Surrogate-model predictions

The Si-I pair (Si_{Al}–I_{O}) in corundum (Al2O3) was studied in estimated hybrid DFT (HSE06) (remark: shallow levels aren't counted), where its transition level below conduction band (0/-2) equals 0.95 eV.
The Nb-Fe pair (Nb_{Ti}–Fe_{Ti}) in rutile (TiO2) was studied in ML-predicted hybrid DFT (HSE06) (remark: shallow levels aren't counted), where its transition level below conduction band (+2/+1) equals 2.77 eV.
Within ML-predicted hybrid DFT (HSE06), the Re-Fe pair (Re_{Ga}–Fe_{Ga}) in monoclinic Ga2O3 (remark: shallow levels aren't counted) is found to have a transition level below conduction band (+3/+2) of 2.61 eV.
Within surrogate hybrid DFT (HSE06), the Na-F pair (Na_{i}–F_{O}) in cubic Sc2O3 (remark: shallow levels aren't counted) is found to have a transition level below conduction band (0/-2) of 0.06 eV.
The O-Cl pair (O_{i}–Cl_{N}) in h-BN was studied in estimated hybrid DFT (HSE06) (remark: shallow levels aren't counted), where its transition level below conduction band (+1/0) equals 3.18 eV.
Within surrogate hybrid DFT (HSE06), the Li-Mg pair (Li_{i}–Mg_{In}) in monoclinic InGaZnO4 in P2/m (an ordered alloy) (remark: shallow levels aren't counted) is found to have a transition level below conduction band (+1/0) of 2.91 eV.
Within surrogate hybrid DFT (HSE06), the C-Re pair (C_{i}–Re_{Si}) in low quartz (SiO2) (remark: shallow levels aren't counted) is found to have a transition level below conduction band (+4/+2) of 7.27 eV.
Within ML-estimated hybrid DFT (HSE06), the P-As pair (P_{As}–As_{Ga}) in GaAs (remark: shallow levels aren't counted) is found to have a transition level below conduction band (+2/+1) of 1.1 eV.
Within ML-predicted hybrid DFT (HSE06), Hf on Ca's site next to Sn on Ca's site in CaF2 in Fm-3m (remark: shallow levels aren't counted) is found to have a transition level below conduction band (+1/0) of 2.12 eV.